These calculated values have been blurred a little, so none is exact

monoclinic HfO2, substitutional Sn on the Hf sublattice beside a Nb_Hf substitution / approximate HSE06 / transition level below conduction band (-2/-3) 0.74 eV